Estimates for ideal, clean interfaces

| crystal | functional | remark | ideal work of separation (W<sub>sep</sub>) [J m⁻²] |
|---|---|---|---|
| P42/mnm MgF2(110) on P-3m1 SnS2(0001) | ML-r2SCAN+rVV10 | - | 0.24 |
| P63/mmc Nb2AlC(0001) on I4/mmm La2O2Te(103) | ML-r2SCAN+rVV10 | this method failed a lab check: work of separation | 1.94 |
| Pd<sub>2</sub>Si (11-21) (P-62m)/LaZn<sub>5</sub> (0001) (P6/mmm) interface | ML-r2SCAN+rVV10 | - | 2.77 |
| AlInN<sub>2</sub> (110) (Pmc2<sub>1</sub>) [wurtzite (10-10)]/BaO (100) (Fm-3m) interface | ML-r2SCAN+rVV10 | - | 1.36 |
| Bi (0001) (R-3m)/WC (10-11) (P-6m2) interface | ML-r2SCAN+rVV10 | - | 1.63 |
| Ta<sub>4</sub>N<sub>5</sub> (001) (I4/m)/Fe<sub>2</sub>B (001) (I4/mcm) interface | ML-r2SCAN+rVV10 | - | 3.21 |
| ScSi (111) (Cmcm)/Mo<sub>3</sub>B<sub>2</sub> (110) (P4/mbm) interface | ML-r2SCAN+rVV10 | - | 4.11 |
| PbTe (100) (Fm-3m)/RuSi (100) (P2<sub>1</sub>3) interface | ML-r2SCAN+rVV10 | - | 1.57 |
| Fe<sub>3</sub>Al<sub>2</sub>Si<sub>4</sub> (010) (Cmcm)/Nb<sub>3</sub>Se<sub>4</sub> (10-10) (P6<sub>3</sub>/m) interface | ML-r2SCAN+rVV10 | - | 2.08 |
| P4/mmm FePt(101) on Fm-3m Co2MnSi(111) | ML-r2SCAN+rVV10 | - | 3.91 |
| AgCuS (001) (Cmcm)/ZnSe (111)A (F-43m) interface | ML-r2SCAN+rVV10 | - | 1.51 |
| I41/amd YSi2(103) on P4/mmm MnIr(101) | ML-r2SCAN+rVV10 | - | 3.1 |